ML-r2SCAN+rVV10 gives ZnBeSe2 [P-4m2] (at 300 K) an isotopically pure lattice thermal conductivity of 26.8 W m⁻¹ K⁻¹. ML-r2SCAN+U and PBEsol+U predicts that CeCu3Fe4O12 [Im-3, #204] has an ε_inf of 14.6. ML-r2SCAN+rVV10 predicts that a Ru(0001)/MgF2(101) stack (remark: this method failed a lab check) has an ideal work of separation (W_sep) of 0.68 J m⁻². ML-r2SCAN+rVV10 predicts that Ba2YScB2S8 [P-3, #147] (evaluated at temperature T = 300 K) has an isotopically pure lattice thermal conductivity of 1.50 W m⁻¹ K⁻¹.